Surrogate-model predictions

ML-r2SCAN+rVV10 gives Ba2ZnAs2 (010) [Ibam] on a MgH2 (110) [P42/mnm] substrate a work of separation of 0.51 J/m². ML-r2SCAN+rVV10 predicts that Fm-3m LaSe(100) on P3221 CaIr2P2(10-10) (remark: this method failed a lab check: work of separation) has a work of separation of 1.57 J/m². ML-r2SCAN+rVV10 gives Im-3m Nb(100) on Cmc21 Mg2PN3(100) (remark: this method failed a lab check: work of separation) a work of separation of 1.87 J/m². ML-r2SCAN+rVV10 predicts that Ni2Si (101) [Pnma] on a TlSbTe2 (0001) [R-3m] substrate (remark: this method failed a lab check: work of separation) has a work of separation of 0.86 J/m². ML-r2SCAN+rVV10 predicts that TmMg (100) [Pm-3m] on a WB (001) [I41/amd] substrate has a work of separation of 3.58 J/m². ML-r2SCAN+rVV10 gives MoP (10-10) [P-6m2] on a MgGeP2 (110) [I-42d] substrate (remark: this method failed a lab check: work of separation) a work of separation of 1.34 J/m². ML-r2SCAN+rVV10 gives ZnSiAs2 (110) [I-42d] on a SrN2O6 (110) [Pa-3] substrate a work of separation of 0.32 J/m². ML-r2SCAN+rVV10 gives ZrSi2 (021) [Cmcm] on a NaCl (110) [Fm-3m] substrate (remark: this method failed a lab check: work of separation) a work of separation of 0.36 J/m². ML-r2SCAN+rVV10 predicts that ZrB2 (11-20) [P6/mmm] on an IrGe (011) [Pnma] substrate has a work of separation of 4.3 J/m². ML-r2SCAN+rVV10 gives PdGe (101) [Pnma] on a SiTe2 (10-10) [P-3m1] substrate a work of separation of 1.18 J/m². ML-r2SCAN+rVV10 predicts that Os (0001) [P63/mmc] on an Y5Si3 (0001) [P63/mcm] substrate has a work of separation of 4.02 J/m². ML-r2SCAN+rVV10 predicts that P63/mmc Ti(10-10) on P42/mnm MgH2(110) (remark: this method failed a lab check: work of separation) has a work of separation of 2.52 J/m². ML-r2SCAN+rVV10 gives TlBiS2 (0001) [R-3m] on a CuInSe2 (110) [I-42d] substrate a work of separation of 0.23 J/m². ML-r2SCAN+rVV10 predicts that Co2FeSi (100) [Fm-3m] on a SiC (100) [F-43m] substrate (remark: this method failed a lab check: work of separation) has a work of separation of 4.59 J/m². ML-r2SCAN+rVV10 predicts that MgPd (110) [Pm-3m] on a FePt (001) [P4/mmm] substrate has a work of separation of 3.1 J/m². ML-r2SCAN+rVV10 predicts that Nb3Sn (111) [Pm-3n] on a LaCu2 (0001) [P6/mmm] substrate has a work of separation of 3.67 J/m². ML-r2SCAN+rVV10 predicts that Pt3Ge (112) [I4/mcm] on a MgGeN2 (010) [Pna21] substrate (remark: this method failed a lab check: work of separation) has a work of separation of 2.29 J/m². ML-r2SCAN+rVV10 gives Zr2Se (010) [Pnnm] on a LiPb (10-11) [R-3m] substrate a work of separation of 1.69 J/m². ML-r2SCAN+rVV10 predicts that VNi3 (001) [I4/mmm] on a SrWO4 (001) [I41/a] substrate (remark: this method failed a lab check: work of separation) has a work of separation of 1.39 J/m². ML-r2SCAN+rVV10 gives Pnnm PtGe2(010) on P42/mnm TiO2(100) (remark: this method failed a lab check: work of separation) a work of separation of 0.69 J/m². ML-r2SCAN+rVV10 predicts that P63/mcm Y5Ge3(10-10) on Fm-3m YSb(100) has a work of separation of 1.55 J/m². ML-r2SCAN+rVV10 predicts that Pm-3m LaMg(110) on P63/mmc Be(10-10) has a work of separation of 2.48 J/m². ML-r2SCAN+rVV10 gives HfH2 (101) [I4/mmm] on a Nb5Ge3 (211) [I4/mcm] substrate a work of separation of 2.54 J/m². ML-r2SCAN+rVV10 gives R3m MoS2(0001) on R-3m Ba3P2O8(01-15) a work of separation of 0.39 J/m².